These calculated values have been blurred a little, so none is exact.

Result for Br_i at the Si0.5Ge0.5/Si(110) heterointerface (0.6×10¹⁴ per cm²) (remark: another sort of site lies lower; the alloy is an ordered stand-in), approximate r2SCAN meta-GGA level, segregation energy (from the interior of Si0.5Ge0.5): about 0.02 eV.
Density functional theory with approximate r2SCAN meta-GGA puts the migration barrier (in all three dimensions) for He interstitial migration in ZnTe (F-43m, zinc-blende, charge state 0) at 0.2 eV.
Approximate HSE06 hybrid DFT transition level below conduction band (+1/0) for B on the N site adjacent to a Si-for-B substitution in hexagonal BN: about 3.42 eV.
Estimated binding energy (positive if they attract) (between neutral defects) for F on C's site next to Sc on Si's site in 4H-SiC (P63mc) (approximate HSE06 hybrid DFT): about 4.27 eV.
In the case of C on N's site next to a vacancy of N in h-BN (P63/mmc) (remark: C_N–v_N(+2) has rearranged away from the named sites), the transition level above valence band (+2/+1) from approximate r2SCAN meta-GGA is -0.69 eV.
